Values estimated by a neural network (not simulated directly):

According to ML-DFT (r2SCAN), As4 Nd2 O9(100) surface (P-1) (remark: 4f levels left out) has an ionization energy of 6.03 eV.
According to ML-r²SCAN+rVV10, a (110)-oriented surface of rippite (KNbSi2O7) has an ionization energy of 6.09 eV.
According to ML-r²SCAN, quasi-harmonic to first order, Mn1 Pd1 Te1 (Pnma) has a mean linear thermal expansion coefficient at room temperature from r2SCAN of 17.3 10⁻⁶/K.
According to ML-DFT (r2SCAN), Hg1 In2 Se2 (P-6m2) has a predicted VBM–CBM gap of 0.96 eV.
According to ML-DFT (r2SCAN), B2 Mn15 Si4 Sn3 (P2/m) has a formation energy per atom of -0.18 eV per atom.
According to ML-r²SCAN and r²SCAN+rVV10, ordered Ba0.75Sr0.25S (Cmmm) has a static dielectric constant ε_0 of 13.0.
According to ML-DFT (r2SCAN), the dilute limit of Sc doping in omega-hafnium has a heat of solution with respect to the pure elemental solute of 0.03 eV.
At the ML-DFT (r2SCAN) level, B2 Nb1 O6 Rb1 (Pmn21) shows an ε_∞ (r2SCAN) of 3.14.
At the ML-DFT (r2SCAN) level, the ErGa2–AlGaSb2(110) interface shows an energy per unit interface area of 0.60 J/m2.
According to ML-r²SCAN+rVV10, tellurium disulfide (P1) has a formation energy per atom of 0.06 eV per atom.
According to ML-DFT (r2SCAN), Ho6WN6F6 (R-3) has a B_0 of 149 GPa.
At the ML-DFT (r2SCAN) level, Nd1 Pt2 Si2 (I4/mmm) shows a shear elastic modulus of 60 GPa.
According to ML-r²SCAN+rVV10, rhombohedral KSmS2(10-14) covered by cubic GaP(111)B (remark: this method failed a lab check) has an interface separation energy of 0.85 J/m2.
According to ML-r²SCAN+rVV10, Ga4 Ge1 Te7 (Pmn21) has an effective mass (holes) of 0.98 mₑ.
According to ML-r²SCAN+rVV10, monoclinic AlNbO4(001) covered by orthorhombic BaSiO3(001) (remark: this method failed a lab check) has an interface separation energy of 0.88 J/m2.
According to ML-r²SCAN+rVV10, Ba2 Bi5 Mo3 Pd3 Te5 (P4/nmm) has a formation energy per atom of -0.52 eV per atom.
At the ML-r²SCAN+rVV10 with HSE06 band edges level, the tetragonal Cs2HgO2(001)/zircon-type HfSiO4(110) interface shows an E_v(Cs2HgO2) - E_v(HfSiO4) of 5.23 eV.
According to ML-r²SCANh, ordered BeAl0.5Ga3.5Ag4Se4.5S4.5 (P1) has a formation energy per atom of -0.68 eV per atom.
According to ML-DFT (r2SCAN), a-HfSiO4 with a NbSc metal gate (remark: a learned potential made the glass; this method failed a lab check) has a gate electrode EWF of 3.75 eV.
According to ML-hybrid DFT (HSE06), the Nb_Ta defect in indium tantalate (P2/c) (remark: further charges may be stable) has an acceptor ionization energy (0/-) of 4.67 eV.
According to ML-r²SCAN with HSE06 band edges, N on O's site in B2O3 (Cmc21) (in the growth that favours it most) (remark: further charges may be stable) has a defect formation enthalpy with the Fermi energy at midgap of 0.32 eV.
According to ML-DFT (r2SCAN), Al4 Ba4 Pd1 Pt7 (Fmm2) has a ħω_p of 3.02 eV.
According to ML-DFT (r2SCAN), B1 Ba2 O8 S1 Y1(11-1) surface (Cc) has an ionization energy of 4.95 eV.
At the ML-DFT (r2SCAN) level, K2 O7 Se2(010) surface (C2/c) shows an E_surf of 0.20 J/m2.
At the ML-HSE06 + SOC level, the InP/InAs0.625P0.375 heterojunction, strained to In0.75Al0.25As (001) (remark: this method failed a lab check) shows an E_c(InAs0.625P0.375) - E_c(InP) of -0.29 eV.
At the ML-DFT (r2SCAN) level, CaMgTi2O6 (R3) (remark: without LO-TO splitting) shows a highest optical phonon frequency at Γ of 724 cm^-1.
According to ML-r²SCAN with HSE06 band edges, the O_i defect in ordered Ga1.5Al0.5O3 (P21/m) (remark: further charges may be stable) has an acceptor ionization energy (0/-) of 2.94 eV.
According to ML-DFT (r2SCAN), Al3 Pd2 W1 (I4/mmm) has a predicted VBM–CBM gap of 0.00 eV.
At the ML-DFT (r2SCAN) level, Cd1 F3 H2 N1 Zn1(001) surface (P21) shows an ionization energy of 6.51 eV.
At the ML-hybrid DFT (HSE06) level, C12H10O2 (P-1) shows a predicted VBM–CBM gap of 3.43 eV.
At the ML-DFT (r2SCAN) level, Ba1 Ni1 O1 S1 (P4/nmm) (T/K = 300) shows a lattice contribution to thermal conductivity in the isotopically pure limit of 3.5 W/mK.
At the ML-r²SCAN with hybrid band edges level, amorphous Al0.5Si0.5O1.27N0.32 on Si (remark: a learned potential made the glass; this method failed a lab check) shows an electron tunneling barrier of 1.89 eV.